CuGaS2 (space group I-42d, No. 122), point defect Mg_Ga | ML-r²SCAN with HSE06 band edges (remark: further charges may be stable) | (0/-1) defect level above the top of the valence band: 0.09 eV
orthorhombic BaMgF4(010)/tetragonal MgF2(110) interface, fit 2 | ML-r²SCAN+rVV10 (remark: this method failed a lab check) | work of separation: 0.66 J/m^2